Output of a DFT surrogate for materials that may not exist

According to ML-r²SCAN, trigonal RbSnIO$_6$ in #163 has an estimated E$_g$ of 3.1 eV.
At the ML-r2SCAN+U level, monoclinic BaMnP$_2$O$_7$ in #4 shows a modulus of rigidity (G) of 29 GPa.